Output of a DFT surrogate (not calculations)

When the neutral Vac(O) defect in Ag₃RhHfO₅ (Pc, monoclinic) (O-rich) is calculated with ML-r2SCAN meta-GGA, the formation energy is 2.98 eV.
We ran ML-r2SCAN meta-GGA on TaW₃₁ (Fm3̄m, cubic) and found that its predicted VBM–CBM gap is 0.00 eV.
When a crystalline PtTa electrode on a-Al₂O₃ is calculated with ML-r2SCAN meta-GGA (remark: a learned potential made the glass), the unrelaxed work of separation is 3.06 J m⁻².
We ran ML-r2SCAN+U on CuPtO₂ (Cmme, orthorhombic) (at 300 K) and found that its isotope-pure lattice thermal conductivity (LTC) is 54 W/mK.
We ran ML-r2SCAN+U on Li₁₂TaFe₄O₃(HPO₄)₃(PO₄)₄(OH) (P1, triclinic) and found that its predicted VBM–CBM gap is 2.91 eV.
When the (010) surface of TiGeSi (Cmcm) is calculated with an ML model of the study of adsorption in HSE06 (starting from r2SCAN+rVV10's structures), the HSE06 adsorption energy of S is -0.98 eV.
When the (001) surface of RbRu2P2 (I4/mmm) is calculated with an ML model of the study of adsorption in HSE06 (starting from r2SCAN's structures), the HSE06 adsorption energy of O is 0.51 eV.
We ran ML-r2SCAN meta-GGA on strontium hafnate (110) (C222₁, orthorhombic) and found that its E_vac − E_VBM is 5.32 eV.
We ran ML-r2SCAN meta-GGA on Ge and La on each other's sites in CaLaGe2ClO6 (Pmm2) (charge: 0) and found that its antisite pair formation energy (nearby sites) is 4.21 eV.
We ran ML-r2SCAN meta-GGA on Ca3AlCr4Rh (R3m) and found that its plasma frequency is 2.10 eV.
When Fe₂ScTe₂ (P3̄m1, trigonal) is calculated with ML-r2SCAN, quasi-harmonic to first order, the r2SCAN-calculated average linear thermal expansivity at T = 300 K is 15.6 ppm/°C.
We ran ML-DFT (PBEsol) on TaMo (131) (Cmmm, orthorhombic) and found that its work function φ is 4.45 eV.
We ran an ML model of a dielectric-dependent hybrid + SOC on the interface of β-Al₀.₂₅In₀.₂₅Ga₁.₅O₃ with β-(AlₓGa₁₋ₓ)₂O₃ (x = 0.25), (010) orientation, at the in-plane lattice constant of β-Al₀.₇₅Ga₁.₂₅O₃ (remark: this method failed a lab check) and found that its conduction band offset Ec(β-Al₀.₅Ga₁.₅O₃) − Ec(β-Al₀.₂₅In₀.₂₅Ga₁.₅O₃) is 0.56 eV.
When a dilute La dopant in gold is calculated with ML-r2SCAN meta-GGA, the solution energy referenced to the solute's elemental chemical potential is -2.16 eV.
We ran ML-r2SCAN meta-GGA on a neutral N vacancy in ScInN2 (Pna21) (N-rich) and found that its formation energy is 2.60 eV.
We ran ML-r2SCAN+rVV10 on a film of Na (110) on MgF₂ (100) (remark: this method failed a lab check) and found that its interfacial cleavage energy is 0.28 J m⁻².